Estimates for ideal, clean interfaces

Formula & Functional & Remark & Work of separation W_sep [J/m²] \\
\hline
P63/mmc K3Sb(10-10) on Pnma LaYO3(110) & ML-estimated r2SCAN+rVV10 & - & 0.75 \\
Nb3Te4 (10-10) [P6_3/m]/ZrC (100) [Fm-3m] & ML-estimated r2SCAN+rVV10 & - & 1.51 \\
K2MgH4 (001) [I4/mmm]/Mg2NF (001) [I4_1/amd] & ML-estimated r2SCAN+rVV10 & - & 0.82 \\
Cmcm TaB(010) on R-3m CaCN2(11-20) & ML-estimated r2SCAN+rVV10 & this method failed a lab check: work of separation & 1.77 \\
NiAl (110) [Pm-3m]/W5Si3 (110) [I4/mcm] & ML-estimated r2SCAN+rVV10 & - & 3.7 \\
TaB (101) (CrB type) with a Ce (111) overlayer & ML-estimated r2SCAN+rVV10 & this method has passed no lab check, and failed one on pairs that react & 3.54 \\
Cmcm NiB(111) on P63/mmc RhTe(10-10) & ML-estimated r2SCAN+rVV10 & - & 0.82 \\
C2/m CuAl(001) on R-3m Cs2O(0001) & ML-estimated r2SCAN+rVV10 & this method failed a lab check: work of separation & 0.54 \\